# Machine-learning estimates for known or invented materials

1. PtPd2Zr [Cmcm, no. 63]: ML-r2SCAN ε1 at 633 nm 17.2
2. Ba2Au2Al3Ge [C2/m]: ML-r2SCAN ε1 at 633 nm 0.0
3. RhY6P5 [P42/n, no. 86]: ML-r2SCAN ε1 at 633 nm 6.6
4. Y6Te5S [C2/m, no. 12]: ML-r2SCAN ε1 at 633 nm -1.1
5. ordered Mg2Ge2.5Sn0.5 [P4/mmm, no. 123]: ML-r2SCAN ε1 at 633 nm -22.3
6. ZrTi4N6 [Cmcm]: ML-r2SCAN ε1 at 633 nm 5.3
7. Ca2Pt2P3Ti [Cm, no. 8]: ML-r2SCAN ε1 at 633 nm 7.7
8. WSr8 [I4/mmm]: ML-r2SCAN ε1 at 633 nm -6.5
9. YGe6Pt5 [Immm]: ML-r2SCAN ε1 at 633 nm 4.9
10. Ca5Zr35Al29Zn9 [P41]: ML-r2SCAN ε1 at 633 nm 1.0
11. Ca6RhNi5 [Cmmm]: ML-r2SCAN ε1 at 633 nm -8.1
12. La6Pt2IrAu [R3]: ML-r2SCAN ε1 at 633 nm -6.1
13. InTlY3C2S [R3, no. 146]: ML-r2SCAN ε1 at 633 nm 3.1
14. PtSn8Zr [P3, no. 143]: ML-r2SCAN ε1 at 633 nm -11.9
15. AuRuCoFe3VC [Pmm2, no. 25]: ML-r2SCAN ε1 at 633 nm 1.2
16. Al2GaBa2 [C2/m, no. 12]: ML-r2SCAN ε1 at 633 nm 3.8